Every entry in this file is a machine-learned estimate of what the listed functional would return, not a calculated or measured result. Some random noise has been added.

System: the Cr(110)-on-rock salt-type VC(110) interface carrying Al impurities at 6.9e14 cm⁻² (remark: this method has passed no lab check, and failed one on pairs that react); functional: surrogate r2SCAN+rVV10; work of separation after relaxation: 3.05 J m⁻².
Estimated work of separation (relaxed separated slabs minus the joined interface, per unit area, with the impurity on its preferred side) for the Tl(0001)/ζ-Fe2N-type W2C(111) interface with 1.1e15 F atoms per square centimetre (remark: not checked against measurements) (surrogate r2SCAN): about 0.6 J m⁻².
For the CoAl(110)/TaN(11-20) (ε-TaN type) stack with 1/3 ML of Mn between the layers (remark: not checked against measurements), surrogate r2SCAN gives the work of separation after relaxation as about 2.40 J m⁻².
System: Nb(110) in contact with anti-CdI2-type Ta2C(01-11) across an interface containing F impurities at 3.4e14 cm⁻² (remark: not checked against measurements); functional: surrogate r2SCAN; relaxed work of separation: 2.1 J m⁻².
Result for Ag(111) on HfO2(101) (tetragonal zirconia type) with 8.9 Zr atoms per square nanometre between them (remark: this method failed a lab check: a work of adhesion's change between two substrates), surrogate r2SCAN+rVV10 level, relaxed separation energy per unit area: about 2.9 J m⁻².
